Approximate values: calculated results with some random noise added.

Estimated binding energy (positive if they attract) (between neutral defects) for a silicon dopant on an arsenic site neighboring a boron dopant on a gallium site in zinc-blende GaAs (No. 216) (remark: B_Ga–Si_As(-1) can rearrange into a lower defect) (approximate hybrid DFT (HSE06)): 0.07 eV.
Note that the approximate r2SCAN+rVV10 unrelaxed work of separation for single-layer PdS2 in contact with Pt (111) (remark: the sheet didn't stay whole) is about 2.01 J/m².
The predicted upper bound on the migration barrier (in all three dimensions) for migration of the S_O–V_O pair in ZnO (No. 186, wurtzite, neutral) (remark: In r2SCAN, at the highest saddle, a mostly filled level lies 0.18 eV above the host's conduction edge, so with that method's gap the defect may not hold this charge there), using approximate DFT (r2SCAN), is 3.00 eV.
Evaluating the binding energy (positive if they attract) (Fermi level at the conduction band's bottom) for a vacancy of Si next to interstitial Li in alpha-quartz SiO2 (P3221) (remark: the atom fills the vacancy; v_Si–Li_i(-3) may not be converged; v_Si(-4) may not be converged; the host may rearrange around Li_i(-1)) with approximate hybrid DFT (HSE06) gives 4.0 eV.
The segregation energy per defect for the Cu Σ13(134) GB with interstitial S at site 1, according to approximate DFT (r2SCAN), is about -0.46 eV.
The approximate hybrid DFT (HSE06) functional places the binding energy (positive if they attract) (Fermi level at the host's own trapped hole's level) for interstitial hydrogen neighboring a sulfur dopant on an oxygen site in monoclinic HfO2 (No. 14) (remark: S_O–H_i(+7) is lower with its parts further apart; S_O–H_i(+7) may not be converged; S_O(+8) may not be converged; a level of S_O–H_i may be missing) at -1.68 eV.
For reference, the approximate r2SCAN+rVV10 with HSE06 band edges conduction offset (film less substrate) for the RuAs2 (001)/SrTa4O11 (10-12) interface is about -1.03 eV.
This section concerns the Re (0001)/Sr3SiO (100) interface (remark: this method failed a lab check: a barrier's change between two metals on one substrate), whose hole barrier in approximate r2SCAN+rVV10 with HSE06 band edges is about 0.1 eV.
Method: approximate r2SCAN+rVV10 with HSE06 band edges; property: electron barrier from the lower sheet into the upper; structure: the Mo0.75W0.25Se2/WTeS vdW heterojunction; value: about 0.95 eV.
According to approximate hybrid DFT (HSE06), the binding energy (positive if they attract) (between neutral defects) for a nitrogen vacancy neighboring a titanium dopant on a silicon site in beta-Si3N4 (No. 176) equals 1.71 eV.
Here the top of the highest hop in which the guest moves for migration of the Ta_Ru–V_Ru pair in Ru (No. 194, hcp) is given by approximate DFT (r2SCAN) as 1.24 eV.
With approximate DFT (r2SCAN), the top of the highest hop in which the guest moves for Ru migration by the vacancy mechanism in W (Im-3m, bcc, on W's site, paired with a vacancy of W) is 1.58 eV.
The value we adopt for the approximate hybrid DFT (HSE06) migration barrier (within the (0 0 1) plane) of interstitial platinum diffusion in YOF (No. 166, rhombohedral, neutral) is about 1.47 eV.
